Surrogate-model predictions

1. orthorhombic RuSb₂(010) covered by cubic SrTl(110): estimated r²SCAN+rVV10 (remark: this method failed a lab check: work of separation) work of separation W_sep 1.46 J/m2
2. cubic Nb₃Au(110) covered by cubic Pt(110): estimated r²SCAN+rVV10 work of separation W_sep 5.92 J/m2
3. trigonal SrMg₂As₂(0001) covered by hexagonal Sm(0001): estimated r²SCAN+rVV10 (remark: this method failed a lab check: work of separation) work of separation W_sep 1.29 J/m2
4. hexagonal NdGa₂(0001) covered by tetragonal RuO₂(101): estimated r²SCAN+rVV10 work of separation W_sep 4.26 J/m2
5. orthorhombic Ir₂Si(001) covered by hexagonal Ti₃AlC₂(0001): estimated r²SCAN+rVV10 work of separation W_sep 5.31 J/m2
6. cubic Ge(100) covered by orthorhombic HfSi₂(010): estimated r²SCAN+rVV10 (remark: this method failed a lab check: work of separation) work of separation W_sep 2.31 J/m2
7. cubic NdPt₂(110) covered by cubic Ag(110): estimated r²SCAN+rVV10 work of separation W_sep 2.28 J/m2
8. P63/mmc TlInS2(0001) on Pnnm RuP2(010): estimated r²SCAN+rVV10 work of separation W_sep 0.62 J/m2
9. F-43m SiGe(110) on R-3m Bi2Te2Se(0001): estimated r²SCAN+rVV10 work of separation W_sep 0.37 J/m2
10. Li₂O(111) (antifluorite type) with a Cu(001) overlayer: estimated r²SCAN+rVV10 (remark: this method failed a lab check: a work of adhesion's change between two substrates) work of separation W_sep 0.66 J/m2
11. P4/mbm Mo3B2(201) on P63/mmc Lu(0001): estimated r²SCAN+rVV10 work of separation W_sep 3.85 J/m2
12. Fm-3m KI(110) on P42/mnm Bi2MgO6(110): estimated r²SCAN+rVV10 work of separation W_sep 0.76 J/m2
13. cubic YPd₃(110) covered by cubic Fe₃O₄(100): estimated r²SCAN+rVV10 work of separation W_sep 2.34 J/m2
14. tetragonal Bi₂O₂Te(103) covered by rhombohedral Ca₂AsI(0001): estimated r²SCAN+rVV10 work of separation W_sep 0.21 J/m2
15. tetragonal W₂B(101) covered by hexagonal Hf(0001): estimated r²SCAN+rVV10 work of separation W_sep 5.38 J/m2
16. tetragonal BaSrTi₂O₆(110) [perovskite (100)] covered by cubic CoAl₂O₄(100): estimated r²SCAN+rVV10 work of separation W_sep 2.22 J/m2
17. cubic Cs(100) covered by rhombohedral Ni₃Se₂(011̄2): estimated r²SCAN+rVV10 work of separation W_sep 1.43 J/m2
18. C2/m Nb6C5(110) on R-3m Pt2Te3(0001): estimated r²SCAN+rVV10 work of separation W_sep 1.62 J/m2
19. hexagonal Ni₃N(0001) covered by cubic TiIr₃(111): estimated r²SCAN+rVV10 work of separation W_sep 5.35 J/m2
20. SiC(110) (zinc blende structure) with an Os(0001) overlayer: estimated r²SCAN+rVV10 (remark: this method failed its lab check) work of separation W_sep 4.11 J/m2
21. monoclinic HfO₂(101̄) covered by cubic SrMg(100): estimated r²SCAN+rVV10 (remark: this method failed a lab check: work of separation) work of separation W_sep 1.28 J/m2
22. Pnma TiSi(110) on P-6m2 WC(11-20): estimated r²SCAN+rVV10 work of separation W_sep 3.88 J/m2
23. hexagonal TiB₂(101̄1) covered by cubic YRh₂(110): estimated r²SCAN+rVV10 work of separation W_sep 3.92 J/m2
24. I41md NbP(001) on I4/mmm Mn3Ga(001): estimated r²SCAN+rVV10 work of separation W_sep 3.56 J/m2